At the ML-r2SCAN+rVV10 level, a-Ge59Te41 (remark: a learned potential made the glass) shows a formation energy of 0.11 eV/atom.
At the ML-r2SCAN+rVV10 level, a-Si0.69Ba0.24Al0.07O1.05N0.45 (remark: a learned potential made the glass) shows a formation energy of -2.50 eV/atom.
According to ML-r2SCAN+rVV10, a-MgO–SiO2–P2O5–Ta2O5 (43.8 mol% MgO, 37.9 mol% SiO2, 10.1 mol% P2O5, 8.3 mol% Ta2O5) (remark: a learned potential made the glass) has a formation energy of -2.91 eV/atom.
At the ML-r2SCAN+rVV10 level, a-As48Si39Se13 (remark: a learned potential made the glass) shows a formation energy of -0.02 eV/atom.
According to ML-r2SCAN+rVV10, a-SiO2-HfO2 (molar ratio 65:35) (remark: a learned potential made the glass) has a formation energy of -3.18 eV/atom.
According to ML-r2SCAN+rVV10, amorphous Sb52Ge15Te33 (remark: a learned potential made the glass) has a formation energy of 0.08 eV/atom.
According to ML-r2SCAN+rVV10, a-ZnO–Ga2O3–GeO2 (56.1 mol% ZnO, 17 mol% Ga2O3, 26.9 mol% GeO2) (remark: a learned potential made the glass) has a formation energy of -1.75 eV/atom.
At the ML-r2SCAN+rVV10 level, amorphous N78Hf22 oxide (remark: a learned potential made the glass) shows a formation energy of -1.69 eV/atom.
According to ML-r2SCAN+rVV10, amorphous Ti65B31O4 at 2.577 g/cm³ (remark: a learned potential made the glass) has a formation energy of -0.33 eV/atom.
At the ML-r2SCAN+rVV10 level, amorphous C33Ge39N16Si12 at 2.765 g/cm³ (remark: a learned potential made the glass) shows a formation energy of 0.10 eV/atom.
According to ML-r2SCAN+rVV10, a-HfO2–ZrO2–Nb2O5 (66.3 mol% HfO2, 31.6 mol% ZrO2, 2 mol% Nb2O5) (remark: a learned potential made the glass) has a formation energy of -3.67 eV/atom.
According to ML-r2SCAN+rVV10, a-Ta34Zn29H25B12 (density 1.775 g/cm³) (remark: a learned potential made the glass) has a formation energy of 0.01 eV/atom.
According to ML-r2SCAN+rVV10, a-S67Te13Ge12P8 (remark: a learned potential made the glass) has a formation energy of -0.09 eV/atom.
According to ML-r2SCAN+rVV10, a-HfO2–In2O3 (68.4 mol% HfO2, 31.6 mol% In2O3) (remark: a learned potential made the glass) has a formation energy of -2.86 eV/atom.
At the ML-r2SCAN+rVV10 level, a-ZrO2-Ga2O3 (molar ratio 88.9:11.1) (remark: a learned potential made the glass) shows a formation energy of -3.38 eV/atom.
At the ML-r2SCAN+rVV10 level, a-S54As30Ga16 (remark: a learned potential made the glass) shows a formation energy of -0.28 eV/atom.
At the ML-r2SCAN+rVV10 level, a-La2O3-Lu2O3-Al2O3 (molar ratio 44:41:15) (remark: a learned potential made the glass) shows a formation energy of -3.65 eV/atom.
At the ML-r²SCAN level, amorphous Fe64C26B10 (remark: a learned potential made the glass) shows a formation energy of 0.23 eV/atom.
According to ML-r2SCAN+rVV10, a-B28C7H1Si64 (density 1.994 g/cm³) (remark: a learned potential made the glass) has a formation energy of 0.40 eV/atom.
At the ML-r²SCAN level, Cr68B18Ge14 metallic glass (remark: a learned potential made the glass) shows a formation energy of 0.22 eV/atom.
According to ML-r²SCAN, amorphous W52Fe33P15 (remark: a learned potential made the glass) has a formation energy of 0.17 eV/atom.
According to ML-r2SCAN+rVV10, a-HfO2–Al2O3–SiO2 (52.8 mol% HfO2, 25.8 mol% Al2O3, 21.4 mol% SiO2) (remark: a learned potential made the glass) has a formation energy of -3.39 eV/atom.
According to ML-r2SCAN+rVV10, a-C48H14Si38 (density 2.299 g/cm³) (remark: a learned potential made the glass) has a formation energy of 0.21 eV/atom.
According to ML-r2SCAN+rVV10, a-Al2O3–WO3–SrO (43.9 mol% Al2O3, 44.6 mol% WO3, 11.5 mol% SrO) (remark: a learned potential made the glass) has a formation energy of -2.81 eV/atom.
At the ML-r2SCAN+rVV10 level, a-HfO2–Al2O3–SrO (66.7 mol% HfO2, 28.2 mol% Al2O3, 5.1 mol% SrO) (remark: a learned potential made the glass) shows a formation energy of -3.52 eV/atom.
At the ML-r2SCAN+rVV10 level, a-Se96Ti4 (remark: a learned potential made the glass) shows a formation energy of 0.02 eV/atom.
At the ML-r2SCAN+rVV10 level, a-Ta2O5–Nb2O5–PbO–HfO2 (34.8 mol% Ta2O5, 16.7 mol% Nb2O5, 25.8 mol% PbO, 22.7 mol% HfO2) (remark: a learned potential made the glass) shows a formation energy of -2.92 eV/atom.
According to ML-r2SCAN+rVV10, a-SiO2–ZnO–GeO2 (58 mol% SiO2, 33 mol% ZnO, 9 mol% GeO2) (remark: a learned potential made the glass) has a formation energy of -2.48 eV/atom.
According to ML-r2SCAN+rVV10, a-SnO2–In2O3–Ga2O3–ZnO (83.6 mol% SnO2, 9 mol% In2O3, 4 mol% Ga2O3, 3.4 mol% ZnO) (remark: a learned potential made the glass) has a formation energy of -1.76 eV/atom.
At the ML-r2SCAN+rVV10 level, amorphous Al96Zr4 oxide (remark: a learned potential made the glass) shows a formation energy of -3.24 eV/atom.
According to ML-r2SCAN+rVV10, a-Al0.37Zr0.36Ta0.27O1.16N0.52 (remark: a learned potential made the glass) has a formation energy of -2.71 eV/atom.
At the ML-r2SCAN+rVV10 level, amorphous Hf76Si24 oxynitride with 26% N (remark: a learned potential made the glass) shows a formation energy of -2.98 eV/atom.